Estimates, from a fitted model

# ML-estimated energy gap [eV]; ML-estimated average atomic volume [Å³]; ML-estimated formation enthalpy [eV/atom]; ML-estimated Debye temperature [K]; ML-estimated elastic modulus [GPa]
EuS0.95P0.05: 1.56 26.4 -2.4 270 87
silver indium gallium sulfide Ag2InGaS4: 2.24 22.8 -0.58 230 49.9
TaZn3Br6Cl5: 3.59 29.2 -1.3 130 16.8
zirconium silver selenide ZrAg2Se3: 0.93 23.0 -0.8 170 45.8
Cs3Bi0.25Sb1.75Br9: 2.46 38.1 -1.3 130 18.2
platinum titanium sulfide Pt0.4Ti0.6S2: 0.69 18.67 -1.0 280 73
KYbGeO4: 4.03 14.53 -2.7 370 107
Cs2Hg0.8Cd0.2SnTe4: 1.13 39.3 -0.69 120 20.5
Cu2GeSe1.07S1.93: 1.42 19.65 -0.35 290 77
Na3BiAs2: 0.66 26.4 -0.38 190 30.2
Rb3NbO3Se: 3.59 25.3 -2.1 190 28.4
tetragonal strontium gold selenide SrAu2Se2 (I41/amd): 2.11 26.0 -0.9 130 34.0
Ca0.3Zn0.7Ho2O4: 4.92 13.43 -3.4 400 169
calcium ruthenium aluminum oxide CaRuAl2O6: 1.46 10.30 -2.7 600 210
YPb3ClO4: 2.92 19.82 -1.9 190 50
barium orthogermanate: 5.10 17.03 -2.8 310 86